Throughout this document, values are a machine-learned model's estimates of what the named functional would produce, not calculations or measurements. Some random noise has been added.

The ML-predicted HSE06 functional places the neutral-pair binding energy (positive when the pair is more stable than its separate neutral parts) for an interstitial N atom adjacent to the vanadium interstitial in SiGe, ordered as zinc blende (the real alloy is random) at 2.0 eV.
Density functional theory with ML-predicted HSE06 puts the incremental binding energy (separate cluster and interstitial minus the combined complex, all neutral) for a monovacancy with four Mg substituted in its first shell in Si after capturing the Zn interstitial at 3.1 eV.
If ML-predicted HSE06 is used for one Fe atom in place of a host Si atom in the first coordination shell of the vanadium-on-Si substitution in SiGe, ordered as zinc blende (the real alloy is random) (remark: all defects neutral), the resulting pair binding energy is 1.48 eV.
In this work, the complex binding energy (sum of the two neutral formation energies minus that of the neutral pair) for Ni substituting for Si with the Ca-on-Ge substitution as its nearest neighbour in SiGe, ordered as zinc blende (the real alloy is random) at the ML-predicted HSE06 level is 2.2 eV.
[ML-predicted HSE06] The defect-defect binding energy for a complex of Sn on a host lattice site and an interstitial Au atom at nearest-neighbour separation in silicon (remark: all defects neutral) is about -0.1 eV.
For the complex formed when a single Au interstitial joins a complex of one vacancy and three Zn on adjoining lattice sites in silicon, ML-predicted HSE06 gives the trap binding energy (last interstitial only, all species neutral, positive if trapped) as 3.7 eV.
In ML-predicted HSE06, the sequential binding energy (energy with which the preformed neutral cluster holds one further neutral interstitial) associated with silicon containing a single H interstitial attached to a vacancy decorated with four P on adjacent substitutional sites is 2.2 eV.
If you need the neutral-pair binding energy for a pair of adjacent defects in SiGe, ordered as zinc blende (the real alloy is random) comprising one Fe atom in place of a host Si atom and vanadium substituting for Ge, ML-predicted HSE06 gives 2.79 eV.
[ML-predicted HSE06] The pair dissociation energy (energy needed to split the neutral pair into isolated neutral defects) for a single Zn atom replacing Si immediately neighbouring the Zn_Si substitutional defect in Si (Fd-3m) is 1.1 eV.
Turning to the nearest-neighbour configuration of the Ti-on-Si substitution and substitutional Ti on the Si site in silicon, the ML-predicted HSE06 binding energy (cost of moving the two defects far apart, all species neutral) amounts to about 2.2 eV.
The ML-predicted HSE06 functional places the neutral-interstitial binding energy for the defect in Si made by adding the Ta interstitial to a single BeV defect at 3.4 eV.
Based on ML-predicted HSE06, the neutral-pair binding energy for the vanadium-on-Si substitution with interstitial Ta as its nearest neighbour in SiGe is estimated at about 1.9 eV.
